Properties predicted by machine learning for known or invented materials

Calculations on orthorhombic LaYO3 (100) with a cubic LaTe (100) overlayer, fit 2 with ML-r²SCAN+rVV10 (remark: this method failed a lab check) yield a work of separation of 0.91 J/m².
With an ML model of a dielectric-dependent hybrid with spin–orbit coupling, we obtain for the KTa0.75Nb0.25O3/SrSnO3 heterojunction, coherently strained to (001)-oriented SrSnO3 (remark: this method failed a lab check) a hole barrier from the first layer into the second of 0.59 eV.
With ML-r2SCAN, we obtain for the (21-34) surface plane of Sr7Hf(BO3)6 (R-3) (from the bulk band edges) an ionization potential of 5.74 eV.
Calculations on Y8MoSn7Sb15Te (P1) with ML-r²SCAN+rVV10 yield a shear modulus of 37.3 GPa.
With ML-r2SCAN, we obtain for the tantalum rhodium germanide Ta3Rh2Ge3 (Cmcm) a predicted band gap of 0.00 eV.
Calculations on interstitial silicon (Si_i) diffusion in aluminum silicide AlSi2 (P6/mmm) (path: the easiest) with ML-r²SCAN on a learned potential's paths yield a migration barrier of 0.33 eV.
With ML-r²SCAN with hybrid band edges, we obtain for TaO1.52N0.65 on GaP (remark: a learned potential made the glass; this method failed a lab check) an electron barrier of 0.19 eV.
With ML-r2SCAN, we obtain for the (211) surface of Rh3Ir (Pm-3m) a work function of 4.93 eV.
Calculations on Pt3Sn on GaAs(110) with ML-r2SCAN yield an interface energy of 0.29 J/m².
Calculations on HfTa5C5 (C2/m) with ML-r2SCAN yield a bulk modulus of 286 GPa.
Calculations on sulfur on the gallium site (S_Ga) in zinc gallium sulfide ZnGa2S4 (I-4) with ML-HSE06 (remark: further charges may be stable) yield a transition level above valence band (0/-1) of 1.78 eV.
With ML-r2SCAN, we obtain for the sodium yttrium scandium selenide Na2YScSe4 (C2/m) a shear modulus of 29.7 GPa.
With ML-PBEsol, we obtain for the niobium cobalt antimonide Nb4CoSb (P4/mcc) a predicted band gap of 0.00 eV.
Calculations on the (130) surface of ScHf6ZrGe16 (C2) with an ML model of the study of adsorption in HSE06 (starting from r²SCAN's structures) yield an adsorption energy of OH by HSE06 of -1.48 eV.
Calculations on the (102) surface of Pd3PtAs8 (P21/c) with ML-r2SCAN yield a surface energy of 1.06 J/m2.
With ML-r2SCAN, we obtain for amorphous Co71B14Al15 (remark: a learned potential made the glass) a density of 7.51 g/cm³.
Calculations on BaSr2SnO5 (Immm) with ML-HSE06 yield an electronic permittivity of 3.57.
Calculations on V6PRu (Pc) with ML-r2SCAN yield a shear modulus of 99 GPa.
Calculations on hydrogen replacing oxygen (H_O) in cadmium indium gallium oxide CdInGaO4 (R3m) with ML-HSE06 (remark: further charges may be stable) yield a transition level above valence band (+1/0) of 2.40 eV.
With ML-PBEsol, we obtain for the yttrium germanide Y2Ge (Cmcm) a shear modulus of 37.3 GPa.
With ML-r2SCAN, we obtain for SrHBr3 (P2_1/c) a predicted band gap of 5.07 eV.
With ML-r2SCAN, we obtain for Ba3Fe2Ag2Au4 (C2/m) a resistivity at 300 K of 65 μΩ cm.
Calculations on lanthanum replacing mercury (La_Hg) in magnesium mercury cadmium telluride MgHg2CdTe4 (I-42m) with ML-r²SCAN+rVV10 with HSE06 band edges (remark: further charges may be stable) yield a transition level above valence band (+1/0) of 1.12 eV.
With ML-PBEsol, we obtain for the (001) surface plane of Cd15Co12Ni4PPd5 (P4/mmm) a work function of 4.24 eV.
With ML-r2SCAN, we obtain for the strontium aluminum oxide SrAl12O19 (P6_3mc) a static dielectric constant of 12.3.
Calculations on an interstitial hydrogen atom (H_i) in ferroelectric orthorhombic HfO2 (in the growth that favours it most) with ML-r²SCAN with HSE06 band edges (remark: further charges may be stable) yield a formation energy with Fermi level in mid gap of 1.28 eV.
Calculations on non-crystalline As0.42S0.32Se0.26 with ML-r²SCAN+rVV10 (remark: a learned potential made the glass) yield a density of 3.74 g/cm³.
With ML-r2SCAN, we obtain for a neutral vacancy on the boron sublattice (V_B) in cobalt boride CoB2 (P6/mmm) (B-rich) a formation energy of 0.07 eV.
With ML-r2SCAN, we obtain for Hf5Al4 (Cmce) a resistivity at 300 K of 59 μΩ cm.
Calculations on VP on Si(111), with segregated Te with ML-r2SCAN yield an interface energy of 1.53 J/m².
With ML-r2SCAN, we obtain for Dy6RhCd5 (Cmmm) a shear modulus of 29.0 GPa.
Calculations on SiGe (001) covered by AuGa2 with ML-r2SCAN yield an interface energy of 0.75 J/m².